Calculated results with some random noise added

## alpha-Al2O3 (R-3c), La_Al-V_O complex
approximate HSE06 results
energy lowering upon pairing, La_Al(0) + v_O(-1) → La_Al–v_O(-1): 2.07 eV

## 4H-SiC, B_C-Ge_Si complex
approximate HSE06 results
binding energy (Fermi level at mid-gap): -0.15 eV